Every entry in this file is a machine-learned estimate of what the listed functional would return, not a calculated or measured result. Some random noise has been added.

As for one Al atom in an interstitial position held at a cluster of one Bi substituted next to a vacancy in Ge (Fd-3m), the incremental binding energy (separate cluster and interstitial minus the combined complex, all neutral) with ML-estimated HSE06 comes out at 4.3 eV.
Q: What is the ML-estimated HSE06 defect binding energy (pair and separate parts all uncharged, positive means bound) for the 1NN complex of the Ta_i defect with the Ni-on-Ge substitution in Ge (Fd-3m)? A: 2.53 eV.
As for the nearest-neighbour pair of a substitutional Te atom and Mo at an interstitial site in silicon, the neutral-state binding energy with ML-estimated HSE06 comes out at 0.59 eV.
For Ga on the Ge sublattice and the Sn_Si substitutional defect on neighbouring sites in SiGe, we find the ML-estimated HSE06 neutral-pair binding energy to be 0.52 eV.
Our ML-estimated HSE06 estimate of the interstitial-to-cluster binding energy for one B atom in an interstitial position held at a monovacancy with four In substituted in its first shell in silicon (remark: all defects neutral) is 1.4 eV.
